Learned estimates of DFT results for materials that may not exist (not first-principles results)

Within ML-r²SCAN+rVV10, a film of PtSn(10-11) on RbCl(100) (remark: this method failed a lab check) is found to have a work of separation of 0.48 J/m².

a film of Cu(111) on PdSi(011) was studied in ML-r²SCAN+rVV10 (remark: this method failed a lab check), where its work of separation equals 2.80 J/m².

Im-3m Nb(110) on F-43m InP(110) was studied in ML-r²SCAN+rVV10 (remark: this method failed a lab check), where its work of separation equals 2.80 J/m².

a film of cubic CdSe(100) on ZnGa2O4(110) was studied in ML-r²SCAN+rVV10 (remark: this method failed a lab check), where its work of separation equals 0.99 J/m².

Within ML-r²SCAN+rVV10, P4/nmm PbBrF(001) on Pm-3m Mg3NF3(100) (remark: this method failed a lab check) is found to have a work of separation of 0.37 J/m².

a film of tetragonal GeO2(101) on LiO(0001) was studied in ML-r²SCAN+rVV10 (remark: this method failed a lab check), where its work of separation equals 0.67 J/m².

Fm-3m NaBr(110) on F-43m BP(110) was studied in ML-r²SCAN+rVV10 (remark: this method failed a lab check), where its work of separation equals 0.36 J/m².

a film of Fe3Al(110) on TiNiSn(110) was studied in ML-r²SCAN+rVV10 (remark: this method failed a lab check), where its work of separation equals 3.92 J/m².

Within ML-r²SCAN+rVV10, P63/mmc Ti2InN(0001) on F-43m CdTe(110), fit 3 (remark: this method failed a lab check) is found to have a work of separation of 2.19 J/m².

P42/nmc Zn3P2(100) on R-3m BaSiF6(10-10) was studied in ML-r²SCAN+rVV10 (remark: this method failed a lab check), where its work of separation equals 0.36 J/m².

Within ML-r²SCAN+rVV10, a film of NiAl(110) on GeSb2Te4(0001) (remark: this method failed a lab check) is found to have a work of separation of 0.76 J/m².

a film of NaI(100) on hexagonal CuAlO2(10-10), fit 2 was studied in ML-r²SCAN+rVV10 (remark: this method failed a lab check), where its work of separation equals 0.33 J/m².

a film of RuO2(100) on As2Te3(001) was studied in ML-r²SCAN+rVV10 (remark: this method failed a lab check), where its work of separation equals 0.62 J/m².

Within ML-r²SCAN+rVV10, a film of NdN(100) on MgGeP2(100) (remark: this method failed a lab check) is found to have a work of separation of 1.21 J/m².

I4/mmm SrGa4(112) on P4/mmm BaNb7O9(001) was studied in ML-r²SCAN+rVV10 (remark: this method failed a lab check), where its work of separation equals 1.02 J/m².

a film of TaN(10-10) (P-62m) on PbS(111) was studied in ML-r²SCAN+rVV10 (remark: this method failed a lab check), where its work of separation equals 2.25 J/m².